Neural-network predictions for real and hypothetical materials

1. In0.1875Al0.8125As0.6875P0.3125/MgS0.1875Se0.8125, pseudomorphic on InP(001): ML-HSE06 + spin-orbit coupling (remark: this method failed a lab check) ΔEc (MgS0.1875Se0.8125 relative to In0.1875Al0.8125As0.6875P0.3125) 0.26 eV
2. Zn0.5Mg0.5S0.375Se0.625/InAs0.25P0.75 on GaSb(001): ML-HSE06 + spin-orbit coupling (remark: this method failed a lab check) ΔEc (InAs0.25P0.75 relative to Zn0.5Mg0.5S0.375Se0.625) -0.69 eV
3. In0.4375Al0.125Ga0.4375As/In0.75Al0.25As, pseudomorphic on AlAs(110): ML-HSE06 + spin-orbit coupling (remark: this method failed a lab check) ΔEc (In0.75Al0.25As relative to In0.4375Al0.125Ga0.4375As) -0.08 eV
4. In0.625Ga0.375As/MgS0.3125Se0.6875 on InP(001): ML-HSE06 + spin-orbit coupling (remark: this method failed a lab check) ΔEc (MgS0.3125Se0.6875 relative to In0.625Ga0.375As) 1.15 eV